Properties predicted by machine learning for real and hypothetical materials.

- Ga$_{2}$NiSn$_{2}$ (C2/m, no. 12): ML-r²SCAN+rVV10 estimated energy gap including spin-orbit interaction 0.00 eV
- LuPuN$_{2}$H (P2$_{1}$/m, no. 11): ML-r²SCAN shifted to the HSE06 gap direct absorption onset at α = 1 μm⁻¹ 1.37 eV